# Values estimated by a neural network for materials that may not exist (not simulated directly)

According to ML-r²SCAN+rVV10, rhombohedral ordered Rb0.5Na0.5BI4 (No. 166) has a volume of 40 Å³/atom.

At the ML-r²SCAN level, orthorhombic CuRh6Mn intermetallic (No. 38) shows a sunlight absorbed by an opaque piece of 24 %.